According to ML-r²SCAN+U+rVV10, orthorhombic Se3H8MnN2O6 in Pbca has a formation energy of -0.79 eV/atom.
According to ML-r²SCAN+rVV10, trigonal Ba2Sc4VZn3P in P31m has a formation energy of -0.39 eV/atom.